Machine-learning estimates, not calculations

At the estimated r²SCAN+rVV10 level, Cmce Ga(111) on P63/mmc Co(0001) shows an ideal work of separation (W_sep) of 3.22 J/m2.

At the estimated r²SCAN+rVV10 level, orthorhombic zirconium digermanide (010) on a cubic LaPb₃(100) substrate shows an ideal work of separation (W_sep) of 2 J/m2.